Every entry in this file is a machine-learned estimate of what the listed functional would return, not a calculated or measured result. Some random noise has been added.

Modelling one hafnium atom in an interstitial position at the interface of SiGe(100) with an overlayer of CaGe (remark: an idealized interface) with ML-DFT-r2SCAN, one finds that the interfacial dopant segregation energy is -1.8 eV.
Evaluating the segregation energy (minimum dopant energy over interface sites minus its energy within the semiconductor) for an interstitial chromium atom at the interface of Pt on Ge(100) (remark: an idealized interface) with ML-DFT-r2SCAN gives -2.4 eV.
At the ML-DFT-r2SCAN level, the segregation energy (negative when the best interface site is more stable than a site inside the semiconductor) for one phosphorus atom in place of a host Si atom at the interface that Si(110) forms with WGe₂ (remark: an idealized interface) is -1.0 eV.
Q: What is the ML-DFT-r2SCAN segregation energy (dopant energy at the best interface site minus that inside the semiconductor) for substitutional sulfur on the Si site at the Si(111) face beneath a layer of ZrGe (remark: an idealized interface)? A: -3.16 eV.
ML-DFT-r2SCAN | an interstitial lithium atom placed at the LaGa₂-on-Si(110) interface (remark: an idealized interface) | best-site segregation energy (interface minus semiconductor interior) | -0.4 eV
When the antimony-on-Si substitution at the WGe₂/Si(100) interface (remark: an idealized interface) is treated with ML-DFT-r2SCAN, the interfacial segregation energy is -1.0 eV.
